Datasheet — Ti2Re
ML-estimated longitudinal speed of sound ........ 5.4 km/s